Approximate values from a learned model for possibly hypothetical materials:

## CaHfF6 (R-3)
ML-DFT-r2SCAN results
Eg (r2SCAN, no SOC): 8.11 eV

## Rb9Cu12Te3P3N4O25 (P3m1)
ML-DFT-r2SCAN results
Eg (r2SCAN, no SOC): 1.39 eV

## TlCa2O3Br (P4/nmm)
ML-DFT-r2SCAN results
Eg (r2SCAN, no SOC): 1.42 eV

## C16H17NO4 (P21)
ML-DFT-r2SCAN results
Eg (r2SCAN, no SOC): 3.63 eV

## LaAg2SbTe4 (Imma)
ML-DFT-r2SCAN results
Eg (r2SCAN, no SOC): 0.22 eV

## Tl2GeFCl3 (I4mm)
ML-DFT-r2SCAN results
Eg (r2SCAN, no SOC): 1.68 eV

## BaMgSnSe4 (C2/c)
ML-DFT-r2SCAN results
Eg (r2SCAN, no SOC): 1.87 eV

## YbGdI4 (C2/m)
ML-DFT-r2SCAN results
Eg (r2SCAN, no SOC): 0.24 eV

## C10H11NO8Ni (P21)
ML-DFT-r2SCAN results
Eg (r2SCAN, no SOC): 2.31 eV

## Pb2PaVO6 (P21/c)
ML-DFT-r2SCAN results
Eg (r2SCAN, no SOC): 0.95 eV

## RaAl2(P2O7)2 (P-1)
ML-DFT-r2SCAN results
Eg (r2SCAN, no SOC): 6.34 eV

## Mg3Ta4O12F2 (P21/c)
ML-DFT-r2SCAN results
Eg (r2SCAN, no SOC): 4.12 eV

## ScAl4N5 (Immm)
ML-DFT-r2SCAN results
Eg (r2SCAN, no SOC): 2.94 eV

## BaNd2O4 (Imma)
ML-DFT-r2SCAN results
remark: 4f levels left out
Eg (r2SCAN, no SOC): 3.43 eV

## CsCa2SeBr2F9 (P21)
ML-DFT-r2SCAN results
Eg (r2SCAN, no SOC): 2.88 eV

## Na2BeO2 (P21/c)
ML-DFT-r2SCAN results
Eg (r2SCAN, no SOC): 3.60 eV